Estimates, from a fitted model

# ML-estimated modulus of compression [GPa]
As4 Ge3 is 46.7
SmScZn3O6 (samarium scandium zinc oxide) is 146
Sr-Ga-Fe compound SrGa9Fe2 is 80
FeBi2O4 (iron bismuth oxide) is 55
Ag-Pt compound AgPt2 is 213
Nd3Sb4 (neodymium antimonide) is 65
Mg1.92Ti1.04S0.2O3.8 is 141
hafnium(II) oxide is 226